{"formula": "amorphous Al62Hf38 oxynitride with 30% N", "xc": "ML-r2SCAN", "remark": "a learned potential made the glass", "zero-frequency dielectric constant": 14}